Surrogate-model predictions

We ran estimated r²SCAN+rVV10 on cubic GaN(100) covered by HfC(100) (remark: this method failed a lab check: work of separation) and found that its ideal work of separation (W_sep) is 3.22 J m-2.
We ran estimated r²SCAN+rVV10 on PtSb(101̄0) covered by Hf₃Ge(100) and found that its ideal work of separation (W_sep) is 3.12 J m-2.
When MgGeAs₂(110) covered by NbGe₂(0001) is calculated with estimated r²SCAN+rVV10 (remark: this method failed a lab check: work of separation), the ideal work of separation (W_sep) is 1.5 J m-2.
When P212121 Ag2SiO3(010) on Pbcn AlTaO4(010) is calculated with estimated r²SCAN+rVV10, the ideal work of separation (W_sep) is 1.36 J m-2.
When YCu₅(0001) covered by NbIr(101) is calculated with estimated r²SCAN+rVV10, the ideal work of separation (W_sep) is 4.04 J m-2.
When Mo₂B(101) covered by Ti₃Al(202̄1) is calculated with estimated r²SCAN+rVV10, the ideal work of separation (W_sep) is 4.85 J m-2.
We ran estimated r²SCAN+rVV10 on Cmcm ZrSi2(010) on Pmn21 WTe2(001) and found that its ideal work of separation (W_sep) is 1.33 J m-2.
We ran estimated r²SCAN+rVV10 on Ni₃Sn₄(100) covered by CoB(001) and found that its ideal work of separation (W_sep) is 4.03 J m-2.
We ran estimated r²SCAN+rVV10 on hexagonal C(0001) covered by TaN(101̄0) [P6̄m2] and found that its ideal work of separation (W_sep) is 0.49 J m-2.
When Pnma SrTa2O6(001) on F-43m GaAs(110) is calculated with estimated r²SCAN+rVV10, the ideal work of separation (W_sep) is 0.56 J m-2.
When YGa₂(112̄0) covered by Ta₆S(001) is calculated with estimated r²SCAN+rVV10, the ideal work of separation (W_sep) is 3.47 J m-2.
We ran estimated r²SCAN+rVV10 on ZnO(0001)A covered by ScN(100) and found that its ideal work of separation (W_sep) is 2.04 J m-2.
We ran estimated r²SCAN+rVV10 on Fm-3m Ni(110) on Pbcn MgNb2O6(010) (remark: this method failed a lab check: work of separation) and found that its ideal work of separation (W_sep) is 1.71 J m-2.
When TiC(100) covered by TiW(110) [bcc (110)] is calculated with estimated r²SCAN+rVV10, the ideal work of separation (W_sep) is 4.34 J m-2.
We ran estimated r²SCAN+rVV10 on Pnma NiGe(101) on P-3m1 Nd2O3(0001) (remark: this method failed a lab check: work of separation) and found that its ideal work of separation (W_sep) is 1.31 J m-2.
We ran estimated r²SCAN+rVV10 on Ba₂MgWO₆(100) covered by Cu(100) (remark: this method failed a lab check: work of separation) and found that its ideal work of separation (W_sep) is 1.23 J m-2.
When TiO₂(110) [P4₂/mnm] covered by PtSn₂(110) is calculated with estimated r²SCAN+rVV10 (remark: this method failed a lab check: work of separation), the ideal work of separation (W_sep) is 0.56 J m-2.
We ran estimated r²SCAN+rVV10 on MgGeN₂(010) covered by TiAl(101) (remark: this method failed a lab check: work of separation) and found that its ideal work of separation (W_sep) is 2.69 J m-2.
When GaGeTe(0001) covered by rhombohedral Al₂O₃(0001) is calculated with estimated r²SCAN+rVV10, the ideal work of separation (W_sep) is 0.39 J m-2.
We ran estimated r²SCAN+rVV10 on PtGeSe(100) covered by LaMg₂(100) (remark: this method failed a lab check: work of separation) and found that its ideal work of separation (W_sep) is 2.44 J m-2.
When ThCl₄(101) covered by YPt₃(110) is calculated with estimated r²SCAN+rVV10 (remark: this method failed a lab check: work of separation), the ideal work of separation (W_sep) is 1.1 J m-2.
When Pm-3m CoGa(110) on I-4 Ni3P(110) is calculated with estimated r²SCAN+rVV10, the ideal work of separation (W_sep) is 2.94 J m-2.
When tetragonal PbTiO₃(100) covered by Ni₃Sn₄(201̄) is calculated with estimated r²SCAN+rVV10 (remark: this method failed a lab check: work of separation), the ideal work of separation (W_sep) is 0.92 J m-2.
We ran estimated r²SCAN+rVV10 on a film of Ir(001) on B-ended ScB₂(112̄1) (remark: this method has passed no lab check, and failed one on pairs that react) and found that its separation work is 5.89 J m-2.
We ran estimated r²SCAN+rVV10 on ZnTe(110) covered by rhombohedral CuAlO₂(011̄2) and found that its ideal work of separation (W_sep) is 0.56 J m-2.
We ran estimated r²SCAN+rVV10 on Ni₂B(101) covered by Mg(101̄1) and found that its ideal work of separation (W_sep) is 2.98 J m-2.
When RbSmS₂(101̄1) covered by WSi₂(110) is calculated with estimated r²SCAN+rVV10 (remark: this method failed a lab check: work of separation), the ideal work of separation (W_sep) is 0.93 J m-2.
When BaSe₃(100) covered by LuIr₂(110) is calculated with estimated r²SCAN+rVV10 (remark: this method failed a lab check: work of separation), the ideal work of separation (W_sep) is 2.59 J m-2.
When Pnma Ir3Si4(100) on P42/mnm RuO2(100) is calculated with estimated r²SCAN+rVV10, the ideal work of separation (W_sep) is 2.89 J m-2.
We ran estimated r²SCAN+rVV10 on YF₃(010) covered by TbTe(100) (remark: this method failed a lab check: work of separation) and found that its ideal work of separation (W_sep) is 0.49 J m-2.
We ran estimated r²SCAN+rVV10 on DyH₂(111) covered by BaPd(010) and found that its ideal work of separation (W_sep) is 0.79 J m-2.
When rhombohedral Ga₂O₃(0001) covered by SiTe₂(0001) is calculated with estimated r²SCAN+rVV10 (remark: this method failed a lab check: work of separation), the ideal work of separation (W_sep) is 0.38 J m-2.